Approximate values: calculated results with some random noise added.

Method: approximate r²SCAN; property: migration barrier in all three dimensions; structure: migration of the K interstitial in InP (q=+1); value: about 1.72 eV.
Here the [0 0 1] migration barrier for O migration by the vacancy mechanism in Si3N4 (P63/m, β-phase, on N's site, paired with a vacancy of N, charge +2) (remark: At the highest saddle the closed shell isn't the lowest electronic state) is given by approximate r²SCAN as 4.72 eV.
Approximate r²SCAN [0 0 1] migration barrier for migration of the Pd interstitial in α-quartz SiO$_2$ (P3$_2$21, #154, q=+1, unpaired electrons: 1): 0.6 eV.
At the approximate r²SCAN level, the migration barrier in all three dimensions for Al migration by the vacancy mechanism in TaC (Fm-3m, rock-salt, on Ta's site, paired with a vacancy of Ta) (remark: The lowest form has the vacancy as far from the guest as the definition allows, so they may repel, and be kept together only by the definition) is about 5.2 eV.
